Machine-learning estimates, not calculations

## α-aluminum(III) oxide (space group #167), defect pair of a substitutional Sc impurity at the Al site and an Al monovacancy
ML-estimated HSE06 results
remark: shallow levels aren't counted
trap level E$_t$ − E$_v$ (2-/3-): 1.96 eV

## elemental silicon, defect pair of a substitutional P impurity and the Li interstitial
ML-HSE06 results
remark: shallow levels aren't counted
trap level E$_t$ − E$_v$ (2+/0): 0.87 eV

## aluminium nitride, defect pair of a substitutional Cd impurity at the Al site and a N monovacancy
ML-estimated HSE06 results
remark: shallow levels aren't counted
trap level E$_t$ − E$_v$ (0/-): 4.74 eV

## HfZrO4 (space group Pc), Cd on Zr's site next to a vacancy of Hf, an ordered alloy
ML-HSE06 results
remark: shallow levels aren't counted
trap level E$_t$ − E$_v$ (2-/3-): 2.02 eV

## gallium mononitride, defect pair of a substitutional Al impurity at the Ga site and the Cu interstitial
ML-predicted HSE06 results
binding energy (positive if bound) for (Al$_\text{Ga}$-Cu$_\text{i}$)[-] from Al$_\text{Ga}$[0] + Cu$_\text{i}$[-]: 0.14 eV

## α-quartz SiO2 (space group P3221), interstitial Be next to interstitial H
ML-HSE06 results
binding energy (positive if bound) for neutral pair from neutral constituents: 1.63 eV

## diamond-cubic Ge (space group Fd-3m), In on Ge's site next to Zn on Ge's site
ML-HSE06 results
remark: shallow levels aren't counted
trap level E$_t$ − E$_v$ (2-/3-): 0.61 eV

## ceria (CeO2) (space group Fm-3m), Cl on O's site next to Sr on Ce's site
surrogate HSE06 results
binding energy (positive if bound) for neutral pair from neutral constituents: 3.44 eV

## diamond-cubic carbon (space group #227), interstitial S (S$_\text{i}$) diffusion, doubly positive
ML-HSE06 results
migration barrier: 2.48 eV

## wurtzite beryllium monoxide, defect pair of a substitutional F impurity at the O site and the Na interstitial
ML-HSE06 results
remark: shallow levels aren't counted
trap level E$_t$ − E$_v$ (0/2-): 8.01 eV

## cuprite red copper oxide (space group #224), interstitial Hf (Hf$_\text{i}$) diffusion, net charge +4
estimated r²SCAN results
migration barrier: 1.01 eV

## zinc telluride, interstitial W (W$_\text{i}$) diffusion, net charge 0
surrogate r²SCAN results
migration barrier: 1.07 eV

## zinc monoselenide, defect pair of a substitutional Cu impurity at the Zn site and a substitutional Ga impurity at the Se site
ML-estimated HSE06 results
binding energy (positive if bound) for (Cu$_\text{Zn}$-Ga$_\text{Se}$)[2-] from Cu$_\text{Zn}$[-] + Ga$_\text{Se}$[-]: -0.36 eV

## hafnium(IV) oxide (space group #29), defect pair of a substitutional As impurity at the Hf site and a substitutional C impurity at the Hf site
surrogate HSE06 results
remark: shallow levels aren't counted
trap level E$_t$ − E$_v$ (+/-): 3.29 eV

## monoclinic zirconium(IV) oxide (space group #14), interstitial Ag (Ag$_\text{i}$) diffusion, net charge 0
ML-estimated r²SCAN results
migration barrier: 1.96 eV

## platinum, interstitial H (H$_\text{i}$) diffusion
surrogate r²SCAN results
migration barrier: 0.67 eV

## anatase titanium(IV) oxide, defect pair of a substitutional In impurity at the Ti site and a substitutional N impurity at the O site
estimated HSE06 results
binding energy (positive if bound) for neutral pair from neutral constituents: 1.38 eV

## rhombohedral lithium metatantalate (space group #161), interstitial Ba (Ba$_\text{i}$) diffusion, doubly positive
ML-predicted r²SCAN results
migration barrier: 2.39 eV

## rutile germanium(IV) oxide (space group #136), defect pair of a substitutional C impurity at the O site and the Mn interstitial
ML-estimated HSE06 results
binding energy (positive if bound) for (C$_\text{O}$-Mn$_\text{i}$)[0] from C$_\text{O}$[-] + Mn$_\text{i}$[+]: 2.4 eV

## boron nitride (space group #216), defect pair of a substitutional Ge impurity at the B site and the K interstitial
ML-estimated HSE06 results
binding energy (positive if bound) for (Ge$_\text{B}$-K$_\text{i}$)[0] from Ge$_\text{B}$[-] + K$_\text{i}$[+]: 1.62 eV

## wurtzite ZnO (space group P63mc), Zr on Zn's site next to interstitial Co
estimated HSE06 results
binding energy (positive if bound) for (Zr$_\text{Zn}$-Co$_\text{i}$)[+] from Zr$_\text{Zn}$[2+] + Co$_\text{i}$[+] + 2 e⁻: -0.65 eV

## magnesium monoxide, defect pair of a substitutional Zn impurity at the Mg site and the C interstitial
ML-estimated HSE06 results
remark: shallow levels aren't counted
trap level E$_t$ − E$_v$ (2+/+): 2.56 eV

## zinc-blende Si$_{0.5}$Ge$_{0.5}$, defect pair of a substitutional N impurity at the Si site and the H interstitial, ordered alloy structure
estimated HSE06 results
binding energy (positive if bound) for (N$_\text{Si}$-H$_\text{i}$)[-] from N$_\text{Si}$[0] + H$_\text{i}$[-]: 1.22 eV

## TiC (space group Fm-3m), Re migration by the vacancy mechanism, rock-salt, on Ti's site, paired with a vacancy of Ti
surrogate r²SCAN results
migration barrier: 5.22 eV

## 4H-SiC (space group P63mc), F on C's site next to interstitial Ni
ML-estimated HSE06 results
remark: shallow levels aren't counted
trap level E$_t$ − E$_v$ (0/-): 2.55 eV

## gallium monoarsenide, migration of the Fe$_\text{Ga}$–V$_\text{Ga}$ pair, singly negative
ML-estimated r²SCAN results
migration barrier: 2.11 eV

## tungstenite (tungsten(IV) sulfide) (space group #194), defect pair of the O interstitial and the vanadium interstitial
estimated HSE06 results
remark: shallow levels aren't counted
trap depth E$_c$ − E$_t$ (0/-): 0.18 eV

## β-trisilicon tetranitride, defect pair of a substitutional Ta impurity at the Si site and a native Si interstitial
ML-predicted HSE06 results
remark: shallow levels aren't counted
trap level E$_t$ − E$_v$ (0/-): 3.71 eV

## rhombohedral lanthanum aluminium oxide, defect pair of a substitutional Ti impurity at the La site and a substitutional Zn impurity at the Al site
ML-predicted HSE06 results
binding energy (positive if bound) for (Ti$_\text{La}$-Zn$_\text{Al}$)[0] from Ti$_\text{La}$[+] + Zn$_\text{Al}$[-]: 0.44 eV

## rutile SnO2 (space group P42/mnm), C on O's site next to F on O's site
surrogate HSE06 results
remark: shallow levels aren't counted
trap level E$_t$ − E$_v$ (3+/0): 2.16 eV

## TaN (space group P-6m2), Au migration by the vacancy mechanism, WC-type, on N's site, paired with a vacancy of N
estimated r²SCAN results
migration barrier: 4.94 eV

## 2H-moly disulfide (space group #194), defect pair of a substitutional Be impurity at the Mo site and a substitutional Ti impurity at the Mo site
ML-predicted HSE06 results
remark: shallow levels aren't counted
trap level E$_t$ − E$_v$ (2-/3-): 1.19 eV